Output of a DFT surrogate for possibly hypothetical materials.

1. AlGa4Ni5 (Pnma): ML-r2SCAN meta-GGA plasma frequency 5.65 eV
2. diboron trisulfide (R-3c), S_B: ML-DD-RSH-CAM (remark: further charges may be stable) transition level above valence band (0/-1) 1.62 eV
3. Ga0.4375In0.5625As/GaSb0.25As0.75 heterojunction grown on GaSb(110): ML-HSE06+SOC (remark: this method failed a lab check) electron barrier from the first layer into the second 0.13 eV
4. (101)-oriented Ag2Rh3 surface (Pnma): ML-r2SCAN meta-GGA work function 4.59 eV
5. amorphous Ge9Sb16Sc65Si10: ML-r²SCAN+rVV10 (remark: a learned potential made the glass) formation energy -0.64 eV/atom
6. ErAu2/ZnO(0001) metal-semiconductor junction: ML-r2SCAN meta-GGA interface energy -2.16 J/m²
7. largely disordered BaTa electrode on a-ZrO2: ML-r2SCAN meta-GGA (remark: a learned potential made the glass; this method failed a lab check) effective work function 3.46 eV
8. C2STi3 (P63/mmc): ML-r2SCAN meta-GGA predicted band gap 0.00 eV
9. amorphous Y67Hf33 oxynitride with 33% N: ML-r²SCAN with HSE06's shift (remark: a learned potential made the glass; this method failed a lab check) predicted Tauc gap 3.48 eV
10. bilayer ThTe3: ML-r²SCAN+rVV10 (remark: this method failed a lab check) work of separation 0.294 J/m²
11. Ac3ScSe6 (R-3), Sc and Ac on each other's sites, charge: 0: ML-r2SCAN meta-GGA energy to exchange two nearby atoms 1.22 eV
12. SiGe(110) (F-43m)/TlCl(100) (Pm-3m) heterostructure: ML-r²SCAN+rVV10 with HSE06 band edges valence offset (film less substrate) 0.88 eV
13. amorphous Ta0.6Nb0.24Al0.09Si0.07O2.375: ML-r²SCAN+rVV10 (remark: a learned potential made the glass) formation energy -2.98 eV/atom
14. Ga(010) contact to monolayer Bi2Se3: ML-r²SCAN+rVV10 with HSE06 band edges (remark: this method failed a lab check) electron barrier -0.79 eV
15. thallium in tungsten at 750 K: ML-r2SCAN meta-GGA free energy of segregation to grain boundaries -1.86 eV
16. amorphous SiYOxNy (Si:Y = 59:41, O:N = 44:56): ML-r²SCAN+rVV10 (remark: a learned potential made the glass) density 3.98 g/cm³
17. Cl8Fe2LiTl (C2/m): ML-r²SCAN+U+rVV10 hole mass 3.8 m_e
18. Si2Se3 (R-3c): ML-DD-RSH-CAM with spin-orbit coupling predicted band gap 3.05 eV
19. calcium zirconium oxide (Pnma), v_O: ML-DD-RSH-CAM (remark: further charges may be stable) transition level above valence band (+1/0) 5.61 eV
20. amorphous HfSiAlOxNy (Hf:Si:Al = 63:28:9, O:N = 64:36): ML-r²SCAN with HSE06's shift (remark: a learned potential made the glass; this method failed a lab check) predicted Tauc gap 3.92 eV
21. amorphous B62Ca38 oxynitride with 18% N: ML-r²SCAN+rVV10 (remark: a learned potential made the glass) Young's modulus 63 GPa
22. AgB3O5 (P-62c), at 300 K: ML-r²SCAN+U isotopically pure lattice thermal conductivity 2.73 W/(m K)
23. MgIn/Ga2AsP(001) metal-semiconductor junction: ML-r2SCAN meta-GGA interface energy 0.31 J/m²
24. Al0.9375Ga0.0625As0.75P0.25/Al0.875In0.125As heterojunction grown on GaSb(001): ML-HSE06+SOC (remark: this method failed a lab check) electron barrier from the first layer into the second 0.19 eV
25. CdF2(110) (Fm-3m)/Cs2S(100) (Pnma) heterostructure: ML-r²SCAN+rVV10 with HSE06 band edges valence offset (film less substrate) -4.06 eV
26. TiAl(101) on olivine-type Mg2SiO4(100): ML-r²SCAN+rVV10 with HSE06 band edges electron barrier 2.63 eV
27. (001)-oriented Ge2O14PtSr8 surface (C2), from the bulk band edges: ML-HSE06 hybrid DFT ionization energy 4.20 eV
28. amorphous SiO2/HfO2 stack with an oxide layer whose cations are 75% lithium and 25% holmium: ML-r2SCAN meta-GGA (remark: a learned potential made the glass; this method failed a lab check; the HfO2 is largely crystalline) threshold shift -0.757 V
29. InTaO4(010) (P2/c) on top of Si(100) (Fd-3m): ML-r²SCAN+rVV10 (remark: this method failed a lab check) work of separation 1.67 J/m²
30. Cs4Cu2Cd5O8 (Pnc2): ML-HSE06 hybrid DFT predicted band gap 2.27 eV
31. bilayer MnSbS3: ML-r²SCAN+rVV10 (remark: this method failed a lab check) work of separation 0.356 J/m²
32. amorphous Si0.4Al0.37Zr0.14Ti0.09O1.815: ML-r²SCAN+rVV10 (remark: a learned potential made the glass) density 3.10 g/cm³